Surrogate-model predictions

ML-predicted r2SCAN+rVV10 predicts that a Fm-3m AcH2(110)/Pm-3m LuMg(100) junction has a work of separation of 1.48 J/m². ML-predicted r2SCAN+rVV10 predicts that a P42/mnm CrO2(110)/Pm-3m TbHg(110) junction has a work of separation of 3.59 J/m². ML-predicted r2SCAN+rVV10 gives a Cmmm Nb5B6(010)/I4/mmm HfH2(101) junction a work of separation of 3.19 J/m². ML-predicted r2SCAN+rVV10 predicts that Pd(111) on Pd2Si(0001) (Fe2P structure) (remark: this method has passed no lab check, and failed one on pairs that react) has a work of separation of 3.34 J/m². ML-predicted r2SCAN+rVV10 predicts that a P4/mmm MnPd(110)/Fd-3m Si(110) junction (remark: this method failed a lab check: work of separation) has a work of separation of 2.98 J/m². ML-predicted r2SCAN+rVV10 predicts that Ce(111) on TaSi2(10−11) (C40 structure) (remark: this method has passed no lab check, and failed one on pairs that react) has a work of separation of 3.05 J/m². ML-predicted r2SCAN+rVV10 gives Pnma Ru4Si3(010) on P6222 NbGe2(0001) a work of separation of 3.63 J/m². ML-predicted r2SCAN+rVV10 gives a P-3m1 Tm2O2S(0001)/P-3m1 SrMg2Bi2(0001) junction a work of separation of 0.95 J/m². ML-predicted r2SCAN+rVV10 predicts that P6/mmm ScB2(0001) on Fdd2 PdF4(100) (remark: this method failed a lab check: work of separation) has a work of separation of 9.23 J/m². ML-predicted r2SCAN+rVV10 gives an I41md TaAs(103)/Fd-3m ZrMo2(110) junction a work of separation of 3.5 J/m². ML-predicted r2SCAN+rVV10 predicts that a P4/nmm SrTiN2(001)/F-43m ScPdSb(100) junction has a work of separation of 0.94 J/m². ML-predicted r2SCAN+rVV10 predicts that a Pnma ZrPtGe(100)/R-3m Ba3Nb2O8(01-12) junction (remark: this method failed a lab check: work of separation) has a work of separation of 1.62 J/m². ML-predicted r2SCAN+rVV10 gives a Pn-3m Cu2O(110)/F-43m NbRuSb(110) junction a work of separation of 2.37 J/m². ML-predicted r2SCAN+rVV10 gives a P63/mmc Ti2GaC(10-10)/Fm-3m PaN(111) junction a work of separation of 2.53 J/m². ML-predicted r2SCAN+rVV10 gives a R32 Ni3Se2(01-12)/P63/mmc AuSn(10-11) junction a work of separation of 1.09 J/m². ML-predicted r2SCAN+rVV10 gives a Cmce Ga(001)/Pm-3n Nb3Sn(111) junction a work of separation of 3.75 J/m². ML-predicted r2SCAN+rVV10 predicts that a P6/mmm ZrB2(0001)/I4/mcm Ir3Si(101) junction has a work of separation of 6.37 J/m². ML-predicted r2SCAN+rVV10 gives a F-43m GaAs(100)/Fd-3m CoAl2O4(100) junction a work of separation of 1.91 J/m². ML-predicted r2SCAN+rVV10 gives a Fddd TiSi2(010)/P-6m2 NbN(10-12) junction a work of separation of 3.69 J/m². ML-predicted r2SCAN+rVV10 predicts that a P4/mmm MnIr(110)/P63/mmc AuSn(0001) junction has a work of separation of 2.99 J/m². ML-predicted r2SCAN+rVV10 gives a R-3m CuRhO2(10-11)/F-43m TiCoSb(100) junction a work of separation of 2.7 J/m². ML-predicted r2SCAN+rVV10 predicts that an I4/mmm NbGa3(001)/Pnma Ir2Si(001) junction has a work of separation of 3.5 J/m². ML-predicted r2SCAN+rVV10 gives a P63/mmc V2GaC(0001)/P-421c Pd4Se(110) junction a work of separation of 5.24 J/m². ML-predicted r2SCAN+rVV10 predicts that Ag(001) on AlN(11−20) (wurtzite structure) (remark: this method failed its lab check) has a work of separation of 1.19 J/m².